Surrogate-model predictions

* zinc-blende ZnSe (F-43m), H_i interstitial beside S on the Se site: ML-estimated HSE06 binding energy (positive if they attract) (S_Se(0) + H_i(-1) → S_Se–H_i(-1)) 0.29 eV
* monoclinic ZrO2, substitutional Ga on the Zr site directly beside the W_Zr substitutional defect: estimated HSE06 binding energy associated with Ga_Zr(-1) + W_Zr(0) → Ga_Zr–W_Zr(-1) 0.15 eV